compound; space group; system; theory; result
Mg2TiNb6Al3Zn; Cm; -; ML-DFT-r2SCAN; interband ε2 (2 eV) 24.5
V3AlBi; R-3m; -; ML-r²SCAN+rVV10; permittivity at 633 nm (ε1) 9.9
RbHgScTe3; Cmcm; 300 K; ML-DFT-r2SCAN; tunnelling percent of conductivity 13.8
CaPt(YO3)2; R-3; 300 K; ML-DFT-r2SCAN; lattice thermal conductivity 3.49 W/(m K)
Ba2OsAgH6; P-3m1; -; ML-r²SCAN shifted to the HSE06 gap; refractive index at 589 nm (along c) 2.65
chalcopyrite BeGeN2; -; -; ML-DFT-r2SCAN; highest phonon frequency 953 cm-1
Ag5AsS4Cl2; Amm2; -; ML-r²SCAN + SOC; r2SCAN gap with the coupling 1.18 eV
Fr2RbSbBr6; Fm-3m; -; ML-r²SCAN shifted to the HSE06 gap + SOC; onset of direct absorption at 10 per μm 3.29 eV
MgMnGeF6; P-1; -; ML-r²SCAN+U; distance to the next conduction band of its spin 0.36 eV
Y10Mg6Ga9Ge5; R-3m; -; ML-DFT-r2SCAN; interband ε2 (1 eV) 27.7
Bi2NiSnO8; Cmmm; -; ML-r²SCAN+U; hydrostatic bulk modulus 163 GPa
CaSbGaB2O7; Cmm2; -; ML-DFT-r2SCAN; highest longitudinal phonon frequency at gamma 1255 cm-1
Ce6Sb3P2Se; C2/m; -; ML-r²SCAN+rVV10; interband ε2 (0.75 eV) 8.8
Sn3CuIn5; P-62m; -; ML-DFT-r2SCAN; lowest plasmon 12.0 eV
Ba4SbAsO; I4mm; at 300 K; ML-r²SCAN+rVV10; heat capacity weighted anharmonic linewidth percent of frequency 5.59
ScIn3Ga2; Cmmm; -; ML-DFT-r2SCAN; wavelength (dip in reflectance) 518 nm
NiRhP2; Pmc21; -; ML-DFT-r2SCAN; elastic constant (C44) 76.5 GPa
IrSbS4; C2/m; -; ML-r²SCAN+rVV10; isochoric specific heat at 298 K 0.298 J/(g K)
ordered Zr0.5Ti0.5N; R-3m; -; ML-r²SCAN+rVV10; interband ε2 (1 eV) 8.4
Sr4ZnGaF13; Pnma; -; ML-r²SCAN shifted to the HSE06 gap; birefringence at 589 nm 0.0055
CsCr2F7; P2/m; -; ML-r²SCAN+U; predicted least direct gap 3.18 eV
KNa2AlO3; Pnma; -; ML-DFT-r2SCAN; strongest infrared line's intensity 500 km/mol
In7AlAs8; C2; at 300 K; ML-DFT-r2SCAN; frequency below which heat is carried (50%) 30.9 cm-1
Zr3Fe4Mo2Pt2O8; P3m1; -; ML-DFT-r2SCAN; lowest plasmon 12.0 eV